The numbers that follow are not calculations or measurements: all are machine-learned estimates of what the specified method would give. Some random noise has been added.

Turning to substitutional In on the Si site placed at the TaIr3-on-Si(110) interface (remark: an idealized interface), the estimated r2SCAN segregation energy (best interface site versus semiconductor bulk, negative values favour pile-up) amounts to -1.6 eV.
Turning to In occupying one Si site paired with Ba occupying one Si site at nearest-neighbour distance in SiGe, the estimated HSE06 binding energy (cost of moving the two defects far apart, all species neutral) amounts to about 0.41 eV.
Estimated r2SCAN+rVV10 predicts the work of separation (relaxed separated slabs minus the joined interface, per unit area, with the impurity on its preferred side) for a film of Ag(111) on W2C(111) (ζ-Fe2N structure) with 1.0e15 F atoms per square centimetre at the interface (remark: this method has passed no lab check, and failed one on pairs that react) to be about 0.6 J/m².
Estimated association energy (energy released on pairing, with all species neutral) for cuprite Cu2O containing Ru at a site normally held by Cu and interstitial Li as nearest neighbours (estimated HSE06): 1.03 eV.
For the binding energy (energy released when two neutral defects form a neutral pair) of Al2O3 (C2/m) with one Sb atom in place of a host O atom sitting right next to N occupying one O site, estimated HSE06 yields 1.0 eV.
Estimated r2SCAN predicts the interfacial segregation energy for the B interstitial at the interface of TiB2 on Si(111) (remark: an idealized interface) to be about -3.0 eV.
For reference, the estimated HSE06 stepwise interstitial binding energy for the Na_i defect added to the dopant-decorated vacancy Mg2V in germanium (remark: all defects neutral) is 1.81 eV.
In estimated HSE06, the binding energy (drop in energy from two distant neutral defects to one neutral pair) associated with Sc on the Ge sublattice as a nearest neighbour of In occupying one Ge site in SiGe (F-43m) is 0.8 eV.
The binding energy (drop in energy from two distant neutral defects to one neutral pair) obtained with estimated HSE06 for a complex of S at an interstitial site and substitutional Hf at nearest-neighbour separation in Ge (Fd-3m) is 1.8 eV.
In estimated HSE06, the neutral-pair binding energy (positive when the pair is more stable than its separate neutral parts) associated with Li substituting for Cu directly beside a single Mo interstitial in cuprite Cu2O is 0.1 eV.
For reference, the estimated r2SCAN+rVV10 interfacial work of separation (both surfaces relaxed, impurity retained by the one that binds it more strongly) for Cd(0001) on FeSi-type CoSi(110) with 11.1 Ti atoms per square nanometre trapped beneath the film (remark: this method has passed no lab check, and failed one on pairs that react) is 1.9 J/m².
The short answer is that the estimated HSE06 pair binding energy (energy of the isolated neutral defects minus that of the neutral pair) for the N monovacancy with an interstitial Na atom as its nearest neighbour in wurtzite GaN is about 1.5 eV.
